# Neural-network predictions for possibly hypothetical materials (not calculations)

## rhombohedral Ca2PI(10-14) grown on orthorhombic BaAu2P4(011)
ML-r2SCAN+rVV10 with HSE06 band edges results
valence-band edge of Ca2PI above that of BaAu2P4: -0.62 eV

## Ta6Mn3Sn3Rh4S (space group I4/mmm, tetragonal)
ML-r²SCAN results
estimated band-gap energy: 0.00 eV

## lithium rhenate(VII) (space group P42/nmc, tetragonal), (111)-oriented surface
ML-r2SCAN+rVV10 results
E_vac − E_VBM: 8.36 eV

## K2Na5U2AsO12 (space group P21)
ML-r²SCAN results
effective mass of holes: 10.1 m_e